Q: What does ML-r²SCAN+rVV10 shifted to the HSE06 gap give for CH3Br3Te in R-3?
A: The V-number is 7.